Y0.49Si0.34Al0.1Ti0.07O1.393N0.208 glass by ML-HSE06 hybrid DFT (remark: a learned potential made the glass) -> predicted energy gap including band tails 4.1 eV
(SiO2)0.71(Al2O3)0.194(Sc2O3)0.097 glass by ML-r2SCAN meta-GGA (remark: a learned potential made the glass) -> predicted energy gap including band tails 4.3 eV
Si0.61Sc0.33Al0.06O1.381N0.283 glass by ML-r2SCAN meta-GGA (remark: a learned potential made the glass) -> predicted energy gap including band tails 3.4 eV
Ge11S89 glass (at.%) by ML-r2SCAN+D3 (remark: a learned potential made the glass) -> predicted Eg (without band tails) 2.5 eV
amorphous Si27Se58S15 by ML-HSE06 hybrid DFT (remark: a learned potential made the glass) -> predicted Eg (without band tails) 3.0 eV
amorphous S43Al26La21Sr10 oxynitride with 36% N by ML-r2SCAN meta-GGA (remark: a learned potential made the glass) -> predicted energy gap including band tails 3.0 eV
Si9As24Se67 glass (at.%) by ML-HSE06 hybrid DFT (remark: a learned potential made the glass) -> predicted Eg (without band tails) 2.4 eV
La0.57Al0.43O1.091N0.273 glass by ML-HSE06 hybrid DFT (remark: a learned potential made the glass) -> predicted energy gap including band tails 3.8 eV
amorphous La49Si31Mg20 oxide by ML-r2SCAN meta-GGA (remark: a learned potential made the glass) -> predicted energy gap including band tails 4.3 eV
(SiO2)0.744(Y2O3)0.111(TiO2)0.144 glass by ML-HSE06 hybrid DFT (remark: a learned potential made the glass) -> predicted energy gap including band tails 4.8 eV
amorphous Ge58Se29Te13 by ML-HSE06 hybrid DFT (remark: a learned potential made the glass) -> predicted Eg (without band tails) 1.5 eV
Al0.61La0.39O1.306N0.129 glass by ML-r2SCAN meta-GGA (remark: a learned potential made the glass) -> predicted energy gap including band tails 3.4 eV